formula  theory  remark  formation energy E_f [eV per atom]
amorphous Nb15As6S33Te46  ML-r2SCAN+rVV10  a learned potential made the glass  -0.20
amorphous Fe68Hf26Ba6 oxide  ML-r2SCAN+rVV10  a learned potential made the glass  -2.69
amorphous Te35Ge22Ti13S30  ML-r2SCAN+rVV10  a learned potential made the glass  -0.33
glassy AlSbTeSe (atomic ratio Al:Sb:Te:Se = 11:22:52:15)  ML-r2SCAN+rVV10  a learned potential made the glass  -0.17
glassy InGeSe (atomic ratio In:Ge:Se = 20:16:64)  ML-r2SCAN+rVV10  a learned potential made the glass  -0.37
glassy Si–Al–O–N (24.3 at.% Si, 19.8 at.% Al, 11.2 at.% O and 44.7 at.% N)  ML-r2SCAN+rVV10  a learned potential made the glass  -1.54
glassy GeSiSbTe (atomic ratio Ge:Si:Sb:Te = 15:31:27:27)  ML-r2SCAN+rVV10  a learned potential made the glass  0.12
amorphous Hf56Ta18Sc14La12 oxide  ML-r2SCAN+rVV10  a learned potential made the glass  -3.64
glassy GeAsSe (atomic ratio Ge:As:Se = 43:36:21)  ML-r2SCAN+rVV10  a learned potential made the glass  0.03
glassy GePSeS (atomic ratio Ge:P:Se:S = 46:14:18:22)  ML-r2SCAN+rVV10  a learned potential made the glass  -0.06
glassy Hf–Y–Nb–O–N (31.9 at.% Hf, 5.1 at.% Y, 1.9 at.% Nb, 30.5 at.% O and 30.5 at.% N)  ML-r2SCAN+rVV10  a learned potential made the glass  -2.69
glassy SiC0.818 (1.683 g/cc)  ML-r2SCAN+rVV10  a learned potential made the glass  0.41
amorphous Ge19Ga17Ta64  ML-r2SCAN+rVV10  a learned potential made the glass  -0.09
glassy Zr24.8Ba12.8O62.4  ML-r2SCAN+rVV10  a learned potential made the glass  -3.55
glassy GeAsSe (atomic ratio Ge:As:Se = 16:12:72)  ML-r2SCAN+rVV10  a learned potential made the glass  -0.09
amorphous In58Zn32Sn10 oxide  ML-r2SCAN+rVV10  a learned potential made the glass  -1.71
amorphous W46Mo43B11  ML-r2SCAN  a learned potential made the glass  0.29
glassy Y–Si–La–O–N (20.9 at.% Y, 16 at.% Si, 4.1 at.% La, 38.4 at.% O and 20.7 at.% N)  ML-r2SCAN+rVV10  a learned potential made the glass  -2.83
glassy Mg–Hf–La–O–N (41.3 at.% Mg, 4.9 at.% Hf, 2.4 at.% La, 44.7 at.% O and 6.7 at.% N)  ML-r2SCAN+rVV10  a learned potential made the glass  -2.72
amorphous Hf48Sc39Ba13 oxide  ML-r2SCAN+rVV10  a learned potential made the glass  -3.71
glassy Mg–Si–O–N (23.1 at.% Mg, 22.2 at.% Si, 29 at.% O and 25.7 at.% N)  ML-r2SCAN+rVV10  a learned potential made the glass  -2.09
glassy AlTeS (atomic ratio Al:Te:S = 6:44:50)  ML-r2SCAN+rVV10  a learned potential made the glass  -0.03
glassy TiSiBO (atomic ratio Ti:Si:B:O = 34:13:42:11, 2.915 g/cc)  ML-r2SCAN+rVV10  a learned potential made the glass  -0.59
melt-quenched amorphous Ni3Si (2.342 g/cc)  ML-r2SCAN+rVV10  a learned potential made the glass  -0.20